We used a machine-learned model to estimate what the named method would give for every value below; these are not calculations or measurements. Some random noise has been added.

As for Mo replacing Zr paired with Sb replacing O in baddeleyite (zirconia), the binding energy of the complex (energy cost of separating the pair) for neutral defects with ML-HSE06 comes out at 1.27 eV.
The entry for an Ag interstitial defect neighboring a Zn-site vacancy in ZnO records the ML-HSE06 binding energy Eb (positive = bound) for neutral defects as about 5.4 eV.
Within the ML-HSE06 approximation, the complex binding energy (sum of the two neutral formation energies minus that of the neutral pair) for Sn on the W sublattice as a nearest neighbour of the Se_S substitutional defect in 1L-WS2 takes the value 0.25 eV.
The value we adopt for the ML-HSE06 binding energy (positive means attraction) for neutral defects of the carbon–oxygen complex (C_S–O_i) in zinc-blende ZnS (F-43m, cubic) is 3.7 eV.
For the pair binding energy (neutral defects, positive means attraction) of Vac_Se-Zn_W in 2H-tungsten diselenide, ML-HSE06 yields 1.3 eV.
The ML-HSE06 result for the binding energy (positive if they attract) (between neutral defects) of a Cr–Hf defect pair (Cr_i–Hf_Si) in 4H-silicon carbide is about 0.6 eV.
